Machine-learning estimates, not calculations

## CaGeN₂(001)/ThOS(001) junction
estimated r2SCAN+rVV10 results
work of separation per unit area: 1.37 J m⁻²